ML estimates for materials that may not exist (not calculations).

| compound | symmetry | theory | electronic permittivity |
|---|---|---|---|
| trigonal Dy2Ru2O7 | P-3m1, no. 164 | ML-PBEsol+U | 9 |
| Rb2Te2 | P-62m | ML-DFT-HSE06 | 3.8 |